Estimates, from a fitted model

ML-estimated Debye temperature Θ_D [K]
Mn1.26SiPd0.74, 387
La2Ta2Ni18Ge9, 338
PrMgGe, 308
LaMnZnN, 302
EuLaNaSe3, 212
AsSe2, 166
LuGa5Ni, 315
YTiNb, 247
CeNbZr, 175
CdO2Sr, 383
BaAsHf, 210
Ba2LiGaGe2, 240
NdErMgCo2Si4, 417
Zn0.6Fe0.4Se, 242
SrMnHO5, 352
Al3W (I4/mmm), 513
CeOs2Hg2, 172
Sb2Mn0.01Co0.99, 335
ZrGeRe, 367
Ta3Co, 320
K3ZnPWO8, 300
In0.9Hg0.1, 111
BaTaS2, 245
RbIr1.98Ga0.02, 162